Estimates from a network trained on simulations for known or invented materials (not calculations).

When amorphous As39Zn36In25 oxide is calculated with ML-r²SCAN+rVV10 (remark: a learned potential made the glass), the E is 80 GPa.
When In2VPd4As4 (I-42m) is calculated with ML-DFT-HSE06, the predicted VBM–CBM gap is 0.00 eV.
We ran ML-DFT-r2SCAN on iron-zirconium metallic glass (51 at.% Fe and 49 at.% Zr) (remark: a learned potential made the glass) and found that its density is 7.02 g/cc.
When the (110) surface of Sr3YSn4 (P4/mmm) is calculated with ML-DFT-r2SCAN, the specific surface energy is 0.57 J/m^2.
When Ba₂MgWO₆(110) (Fm3̄m) with a HfC(100) (Fm3̄m) overlayer is calculated with ML-r²SCAN+rVV10 (remark: this method failed a lab check), the ideal work of separation (W_sep) is 0.99 J/m^2.
When Mg₂TeS (P4̄m2, No. 115) is calculated with ML-DFT-r2SCAN, the B0 is 46.6 GPa.
When the ThOTe(001) (P4/nmm)/PbClF(001) (P4/nmm) heterointerface is calculated with ML-r²SCAN+rVV10 with HSE06 band edges, the valence band lineup (film measured from the substrate) is 2.72 eV.
When In hopping between interstitial positions in InGaAs₂ (P1̄, No. 2) (ion charge: 3, path: the easiest) is calculated with ML-r²SCAN on a learned potential's paths, the migration energy is 0.65 eV.
We ran ML-DFT-r2SCAN on iron-hafnium-zirconium metallic glass (65 at.% Fe, 23 at.% Hf and 12 at.% Zr) (remark: a learned potential made the glass) and found that its formation energy E_f is 0.02 eV per atom.
When C14H16N2S (P-1) is calculated with ML-DFT-r2SCAN, the direction-averaged phonon thermal conductivity of the isotopically pure crystal at 300 K from the Boltzmann transport equation with r2SCAN is 1.48 W/(m K).
When a two-layer AcOBr slab is calculated with ML-r²SCAN+rVV10 (remark: this method failed a lab check), the work of adhesion (Wad) is 0.345 J/m^2.
When CaCl₂O₈ (P3̄, No. 147) is calculated with ML-DFT-r2SCAN, the modulus of rigidity is 12.7 GPa.
We ran an ML model of the study of a defect (r²SCAN+rVV10, against HSE06's band edges, with one trapped carrier's self-interaction removed) on the Li_Mn defect in Zr₅PdMn₆Br₃₆ (P321, No. 150) (remark: further charges may be stable) and found that its mid-gap defect formation energy in the most favourable chemical-potential limit is 0.50 eV.
We ran ML-DFT-r2SCAN on Cu₄Pd₁₅Mg (P4/mmm, No. 123) and found that its predicted VBM–CBM gap is 0.00 eV.
When Si₃Se₂ (P3̄m1, No. 164) is calculated with ML-DFT-HSE06, the enthalpy of formation is -0.18 eV per atom.
We ran ML-DFT-r2SCAN on Tl dissolved in Ni at 450 K and found that its grain boundary segregation free energy is -0.99 eV.
We ran ML-DFT-HSE06 on WNiDyKO₆ (P2₁, No. 4) (remark: 4f levels left out) and found that its predicted VBM–CBM gap is 4.45 eV.
When a Ba(110) coating on Nb-terminated Nb₂AlC(0001) is calculated with ML-r²SCAN+rVV10 (remark: this method failed a lab check), the separation work is 1.95 J/m^2.
When Sr₄CaAs₃PPd₆(010) (Pmmm, No. 47) is calculated with ML-DFT-r2SCAN, the work function is 3.43 eV.
When a-Pb₂₁.₆Nb₁₆.₃O₆₂.₂ is calculated with ML-r²SCAN+rVV10 (remark: a learned potential made the glass), the formation energy E_f is -2.21 eV per atom.
When the V_Au⁰ defect in Ca₇ZrSn₇GeAu₈ (Imm2, No. 44) (Au-rich) is calculated with ML-DFT-r2SCAN, the defect formation energy is 1.17 eV.
We ran ML-r²SCAN+rVV10 on Hf(0001) (P6₃/mmc) with a Rb₃AuO(100) (Pm3̄m) overlayer (remark: this method failed a lab check) and found that its ideal work of separation (W_sep) is 1.80 J/m^2.
When Li2MnGaN4 (I-4) is calculated with ML-DFT-HSE06, the predicted VBM–CBM gap is 1.23 eV.
We ran ML-r²SCAN+rVV10 on Ta₂Tl₃O₆ (P6₃/mcm, No. 193) and found that its ħω_p is 3.20 eV.